Q: What does ML-r2SCAN give for Fe2SeS3 [Pm, monoclinic]?
A: The average LTC at room temperature excluding isotope scattering, from r2SCAN Boltzmann transport calculations is 34 W/mK.

Task: estimate the ML-r2SCAN result for MgZr(GdO3)2 [R-3, rhombohedral] (temperature: 300).
Answer: average LTC at room temperature excluding isotope scattering, from r2SCAN Boltzmann transport calculations 2.42 W/mK

Q: What does ML-r²SCAN+U give for Na2V10O25 [P21/c] (at 300 K)?
A: The isotopically pure lattice thermal conductivity is 1.65 W/mK.

Task: estimate the ML-r2SCAN result for SrCaHf2O6 (strontium calcium hafnium oxide) [C2, monoclinic] (evaluated at temperature T = 300 K).
Answer: isotopically pure lattice thermal conductivity 4.2 W/mK

Q: What does ML-r2SCAN give for FrAsPbKr3 [R3m, rhombohedral] (temperature: 300)?
A: The average LTC at room temperature excluding isotope scattering, from r2SCAN Boltzmann transport calculations is 0.44 W/mK.

Q: What does ML-r2SCAN give for EuCa4(PO4)3F [P6_3, hexagonal]?
A: The average LTC at room temperature excluding isotope scattering, from r2SCAN Boltzmann transport calculations is 1.43 W/mK.

Task: estimate the ML-r2SCAN result for RbTl2LaS3 (rubidium thallium lanthanum sulfide) [P2_1/m, monoclinic] (temperature: 300).
Answer: average LTC at room temperature excluding isotope scattering, from r2SCAN Boltzmann transport calculations 0.71 W/mK

Task: estimate the ML-r²SCAN+rVV10 result for GeTeS7 [I422] (at 300 K).
Answer: isotopically pure lattice thermal conductivity 1.10 W/mK

Task: estimate the ML-r2SCAN result for Ga2(SeO4)3 [R-3] (at 300 K).
Answer: isotopically pure lattice thermal conductivity 1.54 W/mK

Q: What does ML-r2SCAN give for SrCaZn2Se2O2 [Cc, monoclinic]?
A: The average LTC at room temperature excluding isotope scattering, from r2SCAN Boltzmann transport calculations is 2.85 W/mK.

Q: What does ML-r2SCAN give for Mg13Se7S6 [R-3, rhombohedral] (evaluated at temperature T = 300 K)?
A: The isotopically pure lattice thermal conductivity is 3.14 W/mK.

Task: estimate the ML-r²SCAN+D4 result for ScAl2TlSeS3 [P-1, triclinic] (temperature: 300).
Answer: average LTC at room temperature excluding isotope scattering, from r2SCAN Boltzmann transport calculations 1.30 W/mK

Task: estimate the ML-r²SCAN+rVV10 result for BaSr2As2 (barium strontium arsenide) [P-3m1, trigonal] (evaluated at temperature T = 300 K).
Answer: isotopically pure lattice thermal conductivity 2.02 W/mK

Task: estimate the ML-r2SCAN result for Ba2Ca2LaZn3CuP6 [P-1, triclinic] (evaluated at temperature T = 300 K).
Answer: isotopically pure lattice thermal conductivity 2.33 W/mK

Task: estimate the ML-r2SCAN result for Sc2Ga6Ge9N20 [P1, triclinic] (evaluated at temperature T = 300 K).
Answer: isotopically pure lattice thermal conductivity 45 W/mK

Q: What does ML-r2SCAN give for YSiO3F [Cm, monoclinic] (evaluated at temperature T = 300 K)?
A: The isotopically pure lattice thermal conductivity is 5.1 W/mK.

Task: estimate the ML-r2SCAN result for BaSr(TeO3)2 [P2_1, monoclinic] (evaluated at temperature T = 300 K).
Answer: isotopically pure lattice thermal conductivity 0.66 W/mK

Q: What does ML-r²SCAN+U give for CuMnPO4 [Cmcm, orthorhombic] (evaluated at temperature T = 300 K)?
A: The isotopically pure lattice thermal conductivity is 3.4 W/mK.

Q: What does ML-r2SCAN give for Pt2GeO6 [Pnn2, orthorhombic]?
A: The average LTC at room temperature excluding isotope scattering, from r2SCAN Boltzmann transport calculations is 37 W/mK.

Task: estimate the ML-r2SCAN result for La4Ga6O15 (lanthanum gallium oxide) [Ima2, orthorhombic].
Answer: average LTC at room temperature excluding isotope scattering, from r2SCAN Boltzmann transport calculations 1.12 W/mK

Q: What does ML-r²SCAN+rVV10 give for Ba3Ca3GeTe2S6 [P21/m] (at 300 K)?
A: The isotopically pure lattice thermal conductivity is 1.26 W/mK.

Q: What does ML-r2SCAN give for Tm2Cu(SeO4)2(MoO3)2 [P-1, triclinic] (evaluated at temperature T = 300 K)?
A: The isotopically pure lattice thermal conductivity is 2.25 W/mK.

Task: estimate the ML-r²SCAN+U result for ZnAl2O4 (zinc aluminum oxide) [Fd-3m, cubic] (evaluated at temperature T = 300 K).
Answer: isotopically pure lattice thermal conductivity 30.1 W/mK

Q: What does ML-r²SCAN+rVV10 give for Zr3P4 (zirconium phosphide) [I-43d, cubic] (evaluated at temperature T = 300 K)?
A: The isotopically pure lattice thermal conductivity is 8.0 W/mK.

Q: What does ML-r²SCAN+U give for ScUO4 (scandium uranium oxide) [P2_1/c, monoclinic] (evaluated at temperature T = 300 K)?
A: The isotopically pure lattice thermal conductivity is 8.6 W/mK.

Q: What does ML-r2SCAN give for LaNdScIO4 [P2_1/m, monoclinic] (evaluated at temperature T = 300 K)?
A: The isotopically pure lattice thermal conductivity is 3.04 W/mK.

Task: estimate the ML-r2SCAN result for TlAg2Ga3Al4O12 [P63] (temperature: 300).
Answer: average LTC at room temperature excluding isotope scattering, from r2SCAN Boltzmann transport calculations 1.33 W/mK

Q: What does ML-r2SCAN give for BaTaNbSe4 [Pbcm]?
A: The average LTC at room temperature excluding isotope scattering, from r2SCAN Boltzmann transport calculations is 3.7 W/mK.

Q: What does ML-r2SCAN give for Lu2Bi2Te3Se3O24 [C2/c, monoclinic] (evaluated at temperature T = 300 K)?
A: The isotopically pure lattice thermal conductivity is 1.49 W/mK.

Q: What does ML-r²SCAN+rVV10 give for VSe2O5 [C2/c] (at 300 K)?
A: The isotopically pure lattice thermal conductivity is 3.5 W/mK.

Q: What does ML-r2SCAN give for In2SiO5 [P1] (at 300 K)?
A: The isotopically pure lattice thermal conductivity is 4.8 W/mK.

Q: What does ML-r²SCAN+rVV10 give for SmO2 (samarium oxide) [P2_1/c, monoclinic] (evaluated at temperature T = 300 K)?
A: The isotopically pure lattice thermal conductivity is 7.3 W/mK.